Rough figures, taken from calculations and perturbed at random

Q: What does approximate HSE06 hybrid DFT give for a vacancy of La next to interstitial H in rhombohedral LaAlO3 in R-3c (remark: the host may rearrange around v_La–H_i(+1); the host may rearrange around v_La–H_i(0))?
A: The transition level ε(0/+1) measured down from the CBM is 4.56 eV.

Task: estimate the approximate HSE06 hybrid DFT result for gallium on the aluminum site next to hydrogen at an interstitial site in alpha-aluminium oxide.
Answer: transition level ε(-1/+1) measured down from the CBM 2.1 eV

Q: What does approximate HSE06 hybrid DFT give for C on O's site next to Sn on In's site in bixbyite In2O3 in Ia-3?
A: The transition level ε(0/+2) measured down from the CBM is 0.55 eV.

Task: estimate the approximate HSE06 hybrid DFT result for magnesium on the boron site next to a boron vacancy in h-boron nitride in P63/mmc, No. 194 (remark: Mg_B–v_B(-1) has rearranged away from the named sites; Mg_B–v_B(-2) may not be converged; Mg_B–v_B can rearrange into a lower defect).
Answer: transition level ε(-2/-1) measured down from the CBM 3.17 eV

Q: What does approximate HSE06 hybrid DFT give for magnesium on the hafnium site next to silicon on the hafnium site in baddeleyite-type hafnium dioxide (remark: some electrons of Mg_Hf–Si_Hf(-3) may be the host's own)?
A: The transition level ε(-3/-2) measured down from the CBM is -0.13 eV.

Task: estimate the approximate HSE06 hybrid DFT result for magnesium on the silicon site next to oxygen on the carbon site in 4H-carborundum.
Answer: transition level ε(0/+1) measured down from the CBM 2.79 eV